Every entry in this file is a machine-learned estimate of what the listed functional would return, not a calculated or measured result. Some random noise has been added.

With the estimated r2SCAN+rVV10 functional, the relaxed separation work for the Ag(001)/HfGeO$_4$(001) (scheelite type) junction incorporating oxygen at a dose of 8.5e14 cm^-2 (remark: this method failed a lab check: a work of adhesion's change between two substrates) works out to 0.3 J/m^2.
For Rh(111) on MgO(110) (rock salt type) with 3.2 atoms/nm² of hydrogen where the two meet (remark: not checked against measurements), the estimated r²SCAN relaxed work of separation is about 1.64 J/m^2.
We report the estimated r2SCAN+rVV10 interfacial work of separation (both surfaces relaxed, impurity retained by the one that binds it more strongly) for a film of W(110) on B-terminated W$_2$B(001) (CuAl2 type) with silicon at 1.00 monolayer coverage at the interface (remark: this method has passed no lab check, and failed one on pairs that react) as 3.02 J/m^2.
For the interfacial work of separation (both surfaces relaxed, impurity retained by the one that binds it more strongly) of the Ag(001)/SiO$_2$(0001) (quartz structure) junction incorporating 2/3 ML of boron (remark: this method failed a lab check: a work of adhesion's change between two substrates), estimated r2SCAN+rVV10 yields 0.3 J/m^2.
Our estimated r²SCAN estimate of the relaxed work of separation (cost per unit area of detaching the film, with the impurity on the more favourable face) for the Pt(001)-on-TiSi$_2$(001) (C54 structure) interface carrying 7.7 phosphorus atoms per square nanometre (remark: not checked against measurements) is about 1.8 J/m^2.
Q: What is the estimated r2SCAN+rVV10 relaxed work of separation (cost per unit area of detaching the film, with the impurity on the more favourable face) for La(111) in contact with TaC(110) (rock salt type) across an interface containing silicon impurities at 5.9e14 cm⁻² (remark: this method has passed no lab check, and failed one on pairs that react)? A: 3.5 J/m^2.
The table lists the estimated r²SCAN relaxed work of separation (cost per unit area of detaching the film, with the impurity on the more favourable face) for ZrN(001) (rock salt type) coated with CuZn(110), with 3.2e14 chlorine atoms per square centimetre at the boundary (remark: not checked against measurements) as 0.24 J/m^2.
This section concerns Nb$_2$O$_5$(111) (B-type pentoxide type) covered first with sulfur at an areal density of 6.0 nm^-2 and then with Ru(0001) (remark: not checked against measurements), whose work of adhesion (energy per area to part the interface into relaxed surfaces, leaving the impurity where the energy is lower) in estimated r²SCAN is about 0.05 J/m^2.
We consider a layer of Ag(111) on a substrate of Ti$_2$N(101) (anti-rutile type) with 3.5e14 hydrogen atoms per square centimetre sandwiched between them (remark: this method has passed no lab check, and failed one on pairs that react), for which the estimated r2SCAN+rVV10 relaxed film-substrate work of separation is 2.0 J/m^2.
Estimated r²SCAN puts the relaxed work of separation for Rh(111) bonded to Li$_3$PO$_4$(110) (lithiophosphate type) with 3.9e14 boron atoms per square centimetre in between (remark: not checked against measurements) at 0.7 J/m^2.
The estimated r²SCAN data give the work of separation for a film of CuAu(101) on TiSi(210) (FeB type) with hydrogen at a coverage of 0.68 ML at the interface (remark: not checked against measurements) as 1.5 J/m^2.
